Within ML-GGA-PBEsol, HfNi3P2(201) surface (C2/m) is found to have a surface energy γ of 1.94 J m⁻².

Gd3Si5 on CdZnTe2(110) was studied in ML-r²SCAN, where its interfacial energy σ equals -0.05 J m⁻².